{"formula": "glassy Si23.8Zr13.7Al2.8O20.9N38.8", "xc": "ML-r2SCAN+rVV10", "remark": "a learned potential made the glass", "ΔEf [eV atom⁻¹]": -1.92}
{"formula": "amorphous B67Si23Zr10 oxide", "xc": "ML-r2SCAN", "remark": "a learned potential made the glass", "static relative permittivity": 4.53}
{"formula": "LaRh3/AlN(0001) metal-semiconductor junction", "xc": "ML-r2SCAN", "γ_int [J m-2]": 1.55}
{"formula": "RuGaSr4O8", "sg": "#65", "xc": "ML-r2SCAN", "effective hole mass [m_e]": 4.3}
{"formula": "CePr3B8Ru8", "sg": "Fddd", "xc": "ML-r2SCAN", "formation enthalpy [eV atom⁻¹]": -0.60}
{"formula": "W2SrO7", "sg": "#14", "case": "temperature: 300", "xc": "ML-r2SCAN", "average lattice thermal conductivity κL at room temperature without isotope scattering (Boltzmann transport equation, r2SCAN) [W/(m·K)]": 1.18}
{"formula": "Rh2Ni2CrZnBe12", "sg": "#139", "xc": "ML-r2SCAN", "bulk modulus B [GPa]": 163}
{"formula": "ordered HfMg0.5Zn1.5", "sg": "#164", "case": "(10-12) surface", "xc": "ML-r2SCAN", "specific surface energy [J m-2]": 1.60}
{"formula": "MnCs4F6", "sg": "#167", "xc": "ML-r2SCAN+U+rVV10", "remark": "without LO-TO splitting", "highest Γ-point phonon frequency [cm-1]": 359}
{"formula": "AgBiRb2Br6", "sg": "#225", "case": "(211) surface", "xc": "ML-r2SCAN", "E_vac − E_VBM [eV]": 5.90}
{"formula": "glassy Si32.4Sr3.2O57.3N7.1", "xc": "an ML model of a learned potential", "ρ [g/cm3]": 2.54}
{"formula": "V2Pb2O7", "sg": "#14", "xc": "ML-r2SCAN", "me* [m_e]": 5.3}
{"formula": "KCl(100) [Fm-3m]/BaZnF4(010) [Cmc21] interface, fit 2", "xc": "ML-r2SCAN+rVV10 with HSE06 band edges", "hole barrier from KCl into BaZnF4 [eV]": 1.65}
{"formula": "Ni5CuAlTi3ZrHf", "sg": "#99", "xc": "ML-r2SCAN", "estimated band gap [eV]": 0.00}
{"formula": "Sc6SrNa4Ba9P14", "sg": "#1", "xc": "ML-r2SCAN", "bulk modulus B [GPa]": 41.5}
{"formula": "a-ZrO2 with a Cu3Mo metal gate", "xc": "ML-r2SCAN", "remark": "a learned potential made the glass", "rigid work of separation [J m-2]": 1.38}
{"formula": "AuRb6Br5", "sg": "#12", "xc": "ML-r2SCAN+rVV10", "bulk modulus B [GPa]": 15.8}
{"formula": "Sb(0001)/rhombohedral perovskite-type LaAlO3(11−20)", "xc": "ML-r2SCAN+rVV10", "remark": "this method failed a lab check", "work of separation (WoS) [J m-2]": 0.40}
{"formula": "Sr2Si", "sg": "#62", "case": "(013) surface", "xc": "ML-r2SCAN", "E_vac − E_VBM [eV]": 2.58}
{"formula": "β-AlGaO3/β-In0.25Ga1.75O3 heterostructure, pseudomorphic on β-Al1.5Ga0.5O3(−201)", "xc": "an ML model of a dielectric-dependent hybrid + spin-orbit coupling", "remark": "this method failed a lab check", "electron barrier from β-AlGaO3 into β-In0.25Ga1.75O3 [eV]": -1.07}
{"formula": "glassy Al15.2La14.4Ta7.4O63", "xc": "ML-r2SCAN+rVV10", "remark": "a learned potential made the glass", "ΔEf [eV atom⁻¹]": -3.44}
{"formula": "BiHfSbO6", "sg": "P-31c", "xc": "ML-r2SCAN, quasi-harmonic to first order", "mean linear thermal expansion coefficient at room temperature from r2SCAN [10⁻⁶/K]": 6.1}
{"formula": "Zn0.0625Cd0.9375Se/MgS heterostructure, pseudomorphic on GaAs(110)", "xc": "ML-HSE06 + spin-orbit coupling", "remark": "this method failed a lab check", "electron barrier from Zn0.0625Cd0.9375Se into MgS [eV]": 1.34}
{"formula": "amorphous As69B31 oxynitride with 47% N", "xc": "ML-r2SCAN+rVV10", "remark": "a learned potential made the glass", "ΔEf [eV atom⁻¹]": -1.11}